Estimated by a model fitted to DFT

formula  space group  case  functional  result
baddeleyite-type HfO2  -  Be(Hf)–Y(Hf) pair  surrogate HSE06 hybrid DFT  association energy ((Be(Hf)–Y(Hf)) (q = +2) from Be(Hf) (q = +1) + Y(Hf) (q = +1), positive means attraction) 1.32 eV
cubic Sc2O3  Ia-3  Ag on Sc's site next to interstitial C  surrogate HSE06 hybrid DFT  association energy ((Ag(Sc)–C(i)) (q = -2) from Ag(Sc) (q = -2) + C(i) (q = 0), positive means attraction) 0.79 eV
wurtzite AlN  P63mc, no. 186  C(N)–P(Al) pair  estimated HSE06 hybrid DFT  association energy ((C(N)–P(Al)) (q = +2) from C(N) (q = 0) + P(Al) (q = +2), positive means attraction) 0.82 eV
diamond cubic Si  Fd-3m  vacancy of Si next to interstitial Ni  surrogate HSE06 hybrid DFT  association energy ((V(Si)–Ni(i)) (q = -1) from V(Si) (q = -1) + Ni(i) (q = 0), positive means attraction) 1.48 eV
tungstenite (WS2)  P63/mmc, no. 194  Na(W)–N(i) pair  ML-HSE06 hybrid DFT  association energy ((Na(W)–N(i)) (q = -2) from Na(W) (q = -2) + N(i) (q = 0), positive means attraction) 1.65 eV
zinc-blende InP  F-43m, no. 216  Sn(In)–Li(i) pair  surrogate HSE06 hybrid DFT  association energy (neutral defects, positive means attraction) -0.3 eV
CuAu-I ordered In0.5Ga0.5As  -  Fe(In)–Cl(i) pair, modeled as an ordered alloy  estimated HSE06 hybrid DFT  association energy (neutral defects, positive means attraction) 1.02 eV
zinc-blende GaAs  F-43m, no. 216  Ni(Ga)–Zn(Ga) pair  ML-estimated HSE06 hybrid DFT  association energy ((Ni(Ga)–Zn(Ga)) (q = 0) from Ni(Ga) (q = 0) + Zn(Ga) (q = -1) + h⁺, positive means attraction) 0.14 eV
hexagonal La2O3  P-3m1, no. 164  C(La)–Ti(La) pair  ML-estimated HSE06 hybrid DFT  association energy ((C(La)–Ti(La)) (q = 0) from C(La) (q = -1) + Ti(La) (q = +1), positive means attraction) 1.03 eV
alpha-quartz SiO2  -  F(i)–Li(i) pair  ML-HSE06 hybrid DFT  association energy (neutral defects, positive means attraction) 6.88 eV
MgO  Fm-3m, no. 225  N(O)–Co(i) pair  ML-predicted HSE06 hybrid DFT  association energy ((N(O)–Co(i)) (q = +2) from N(O) (q = 0) + Co(i) (q = +2), positive means attraction) 1.32 eV
InGaZnO4  P2/m, no. 10  Sc(Ga)–V(Zn) pair, modeled as an ordered alloy  ML-HSE06 hybrid DFT  association energy ((Sc(Ga)–V(Zn)) (q = 0) from Sc(Ga) (q = 0) + V(Zn) (q = 0), positive means attraction) 0.11 eV
m-ZrO2  -  P(Zr)–H(i) pair  estimated HSE06 hybrid DFT  association energy ((P(Zr)–H(i)) (q = 0) from P(Zr) (q = +1) + H(i) (q = -1), positive means attraction) 2.05 eV
diamond (C)  -  S(C)–Mn(i) pair  surrogate HSE06 hybrid DFT  association energy ((S(C)–Mn(i)) (q = +1) from S(C) (q = 0) + Mn(i) (q = +1), positive means attraction) 2.45 eV
3C-GaP  -  Hf(Ga)–Y(Ga) pair  ML-estimated HSE06 hybrid DFT  association energy (Fermi energy at the valence band edge, positive means attraction) 0.04 eV
Cu2O  Pn-3m, no. 224  S(O)–Sc(Cu) pair  surrogate HSE06 hybrid DFT  association energy ((S(O)–Sc(Cu)) (q = +2) from S(O) (q = 0) + Sc(Cu) (q = +2), positive means attraction) -0.07 eV
fluorite CaF2  -  Be(Ca)–La(Ca) pair  surrogate HSE06 hybrid DFT  association energy ((Be(Ca)–La(Ca)) (q = -1) from Be(Ca) (q = -2) + La(Ca) (q = +1), positive means attraction) 1.37 eV
molybdenite (MoS2)  P63/mmc, no. 194  Li(Mo)–Se(S) pair  estimated HSE06 hybrid DFT  association energy ((Li(Mo)–Se(S)) (q = 0) from Li(Mo) (q = 0) + Se(S) (q = 0), positive means attraction) 0.33 eV
hexagonal GaN  -  W(Ga)–C(i) pair  estimated HSE06 hybrid DFT  association energy (Fermi energy at the valence band edge, positive means attraction) -2.3 eV
rutile GeO2  P42/mnm, no. 136  I(O)–Si(Ge) pair  estimated HSE06 hybrid DFT  association energy ((I(O)–Si(Ge)) (q = +2) from I(O) (q = +2) + Si(Ge) (q = 0), positive means attraction) 0.14 eV
alpha-Al2O3  R-3c, no. 167  Be(i)–O(i) pair  ML-estimated HSE06 hybrid DFT  association energy ((Be(i)–O(i)) (q = +2) from Be(i) (q = +2) + O(i) (q = 0), positive means attraction) 0.43 eV
4H-SiC  P63mc  S on C's site next to interstitial Cl  surrogate HSE06 hybrid DFT  association energy (neutral defects, positive means attraction) 2 eV
zinc-blende Si0.5Ge0.5  -  Sn(Ge)–Zn(Si) pair, modeled as an ordered alloy  estimated HSE06 hybrid DFT  association energy (Fermi energy at mid-gap, positive means attraction) -0.03 eV
beta-Si3N4  P63/m, no. 176  In(Si)–Li(Si) pair  surrogate HSE06 hybrid DFT  association energy (Fermi energy at the valence band edge, positive means attraction) 1.13 eV